According to ML-r2SCAN+rVV10, monoclinic IS4Ti (No. 15) has a reflectance (550 nm) of 26 %.
At the ML-r²SCAN level, orthorhombic Al2B4Sr (No. 71) shows a reflectance (550 nm) of 44 %.
According to ML-r²SCAN, In2AuGa (Fm-3m) has a reflectance (550 nm) of 86 %.
At the ML-r²SCAN level, tetragonal ordered Mg0.5Zn0.5Sn (No. 123) shows a reflectance (550 nm) of 81 %.
At the ML-r²SCAN level, ScNi5Zn7 (Imm2) shows a reflectance (550 nm) of 58 %.
At the ML-r²SCAN level, TaNbRhMn (P4mm) shows a reflectance (550 nm) of 57 %.
At the ML-r²SCAN level, tetragonal CaCu8P4 (No. 87) shows a reflectance (550 nm) of 42 %.
At the ML-r²SCAN level, Rh15ZnGa4 (P4/mmm) shows a reflectance (550 nm) of 70 %.
According to ML-r²SCAN, hexagonal ScTi6Y2 (No. 191) has a reflectance (550 nm) of 56 %.
According to ML-r²SCAN, tetragonal BaNiSn4 (No. 140) has a reflectance (550 nm) of 56 %.
At the ML-r2SCAN+rVV10 level, Ba3MgSn3 (C2/m) shows a reflectance (550 nm) of 48 %.
According to ML-r²SCAN, monoclinic FeSi3 (No. 11) has a reflectance (550 nm) of 49 %.